{"formula": "CsTlSiS3", "sg": "P-1", "case": "T/K = 300", "xc": "ML-r2SCAN meta-GGA", "κ-weighted median phonon speed [km s⁻¹]": 1.32}